Within ML-r2SCAN + spin-orbit coupling, orthorhombic AgInTiS3 (Cmcm) is found to have an E_g (r2SCAN+SOC) of 0.17 eV.
CuZnAuF6 (C2/c) was studied in ML-r2SCAN + spin-orbit coupling, where its E_g (r2SCAN+SOC) equals 0.88 eV.
triclinic ordered Ba0.5Sr0.5Sn2Se1.5S1.5 (P-1) was studied in ML-r2SCAN + spin-orbit coupling, where its E_g (r2SCAN+SOC) equals 1.22 eV.
monoclinic AgBi2S3F (P2_1/m) was studied in ML-r2SCAN + spin-orbit coupling, where its E_g (r2SCAN+SOC) equals 0.78 eV.